Task: estimate the ML-r2SCAN+U result for C₂NiO₆Rb (space group C2/c, No. 15).
Answer: estimated Eg 0.00 eV

Q: What does ML-r²SCAN give for Au₆HfV₅ (space group Immm, No. 71)?
A: The estimated Eg is 0.00 eV.